Predictions of a model fitted to DFT for known or invented materials.

According to ML-r²SCAN+rVV10, amorphous In40Ga39Al21 oxide (remark: a learned potential made the glass) has a Young's modulus E of 115 GPa. According to ML-r²SCAN+rVV10, a-Zn<sub>22.9</sub>Sn<sub>14.6</sub>Ga<sub>4.2</sub>O<sub>58.3</sub> (remark: a learned potential made the glass) has a Young's modulus E of 112 GPa. At the ML-r²SCAN+rVV10 level, a-Sn–Al–Zn–O–N (28.5 at.% Sn, 5.6 at.% Al, 1.1 at.% Zn, 61.6 at.% O and 3.2 at.% N) (remark: a learned potential made the glass) shows a Young's modulus E of 134 GPa. At the ML-r²SCAN+rVV10 level, a-InGeAsTe (atomic ratio In:Ge:As:Te = 17:30:18:35) (remark: a learned potential made the glass) shows a Young's modulus E of 34.3 GPa. At the ML-r²SCAN+rVV10 level, a-Si–Zr–Al–B–O–N (14.2 at.% Si, 8.7 at.% Zr, 8.4 at.% Al, 5.1 at.% B, 59.2 at.% O and 4.5 at.% N) (remark: a learned potential made the glass) shows a Young's modulus E of 90 GPa. According to ML-r²SCAN+rVV10, a-GeSiSe (atomic ratio Ge:Si:Se = 30:7:63) (remark: a learned potential made the glass) has a Young's modulus E of 18.0 GPa. According to ML-r²SCAN+rVV10, a-WN (atomic ratio W:N = 95:5, mass density 2.368 g cm⁻³) (remark: a learned potential made the glass) has a Young's modulus E of 274 GPa. At the ML-r²SCAN+rVV10 level, amorphous Zr71La29 oxide (remark: a learned potential made the glass) shows a Young's modulus E of 117 GPa. At the ML-r²SCAN+rVV10 level, a-Hf<sub>11.7</sub>Ta<sub>8.7</sub>W<sub>5.7</sub>Ti<sub>3.9</sub>O<sub>70</sub> (remark: a learned potential made the glass) shows a Young's modulus E of 90 GPa. According to ML-r²SCAN+rVV10, a-GeAsTeSe (atomic ratio Ge:As:Te:Se = 37:26:24:13) (remark: a learned potential made the glass) has a Young's modulus E of 30.3 GPa. At the ML-r²SCAN+rVV10 level, a-Hf<sub>22.3</sub>Al<sub>6.2</sub>Ti<sub>5.8</sub>O<sub>65.6</sub> (remark: a learned potential made the glass) shows a Young's modulus E of 148 GPa. At the ML-r²SCAN level, a-CoWSiH (atomic ratio Co:W:Si:H = 26:16:5:53) (remark: a learned potential made the glass; the modulus is about 15% above a fully relaxed glass's) shows a Young's modulus E of 132 GPa. According to ML-r²SCAN+rVV10, a-GeSiAsTe (atomic ratio Ge:Si:As:Te = 9:29:25:37) (remark: a learned potential made the glass) has a Young's modulus E of 27.6 GPa. According to ML-r²SCAN+rVV10, a-Si–Al–B–O–N (21.8 at.% Si, 9.3 at.% Al, 7.8 at.% B, 44.6 at.% O and 16.5 at.% N) (remark: a learned potential made the glass) has a Young's modulus E of 108 GPa. According to ML-r²SCAN+rVV10, a-B<sub>19.6</sub>Mg<sub>12.8</sub>La<sub>10.2</sub>O<sub>57.4</sub> (remark: a learned potential made the glass) has a Young's modulus E of 80 GPa. According to ML-r²SCAN+rVV10, a-Al–Si–Ca–O–N (28.1 at.% Al, 8.3 at.% Si, 5 at.% Ca, 48.7 at.% O and 10 at.% N) (remark: a learned potential made the glass) has a Young's modulus E of 135 GPa.